Approximate values from a learned model for known or invented materials

According to ML-r²SCAN+rVV10, amorphous lead barium bismuth oxide (Ba/(Pb+Ba+Bi) = 0.39, Bi/(Pb+Ba+Bi) = 0.19) (remark: a learned potential made the glass) has a formation energy relative to the pure elements of -1.82 eV per atom.